# Machine-learning estimates for materials that may not exist

CNiO3 in R-3c, No. 167 by ML-r²SCAN+U and HSE06 → αe 4.80 Å³ per formula unit
GaGeS3 in P-31m, No. 162 by ML-HSE06 → αe 16.2 Å³ per formula unit
SrMo2O5(SeO3)2 in Cmc21 by ML-HSE06 → αe 26.8 Å³ per formula unit
CuMgNd2O8RuZn in P-1, No. 2 by ML-HSE06 → αe 21.5 Å³ per formula unit
I4KNbO in C2, No. 5 by ML-HSE06 → αe 32.4 Å³ per formula unit
Fr6N24Te21WY18 in P-1, No. 2 by ML-r²SCAN+rVV10 and PBEsol → αe 85 Å³ per formula unit
C2Pb2Se6 in R-3, No. 148 by ML-HSE06 → αe 22.4 Å³ per formula unit
BaF7Ta in Pa-3, No. 205 by ML-HSE06 → αe 9.3 Å³ per formula unit
Ba3PdHf2O9 in P-3m1 by ML-HSE06 → αe 29.4 Å³ per formula unit
F5MoSr in C2/c, No. 15 by ML-r²SCAN+U and HSE06 → αe 7.9 Å³ per formula unit
BBa3N3 in P4/mmm, No. 123 by ML-r2SCAN → αe 20.9 Å³ per formula unit
AlP3Sr3 in Cmce, No. 64 by ML-HSE06 → αe 29.6 Å³ per formula unit
N2O6Sn in P213, No. 198 by ML-r2SCAN → αe 11.9 Å³ per formula unit
AsIn2Mn2O12Sb in C2/c, No. 15 by ML-HSE06 → αe 26.7 Å³ per formula unit
AgHfO5P in Pnma, No. 62 by ML-r2SCAN → αe 11.6 Å³ per formula unit
InMnS3Y in C2, No. 5 by ML-HSE06 → αe 23.2 Å³ per formula unit